Neural-network predictions for known or invented materials (not simulated directly):

Task: estimate the ML-r²SCAN result for the Al2GeO5(010) surface (Pmc2_1).
Answer: ionisation energy 8.2 eV

Task: estimate the ML-r²SCAN result for the (11-2) surface of RaSc2O4 (P21/m).
Answer: ionisation energy 4.6 eV

Task: estimate the ML-r2SCAN+rVV10 result for the (110) surface of Be3Ag6Sn2GeS12 (C2).
Answer: ionisation energy 5.9 eV

Task: estimate the ML-r²SCAN result for the Mg3ZnS4(010) surface (Pmn2_1).
Answer: ionisation energy 6.7 eV

Q: What does ML-r²SCAN give for the (100) surface of B2SnO4 (Ama2)?
A: The ionisation energy is 6.1 eV.

Q: What does ML-r²SCAN give for the RbNbB2O6(130) surface (Cmc2_1)?
A: The ionisation energy is 6.2 eV.

Task: estimate the ML-r²SCAN result for the ZnGeSiO5(100) surface (C2/c).
Answer: ionisation energy 7.4 eV

Task: estimate the ML-r²SCAN result for the BaSnPd2O6(001) surface (C2/m).
Answer: ionisation energy 2.4 eV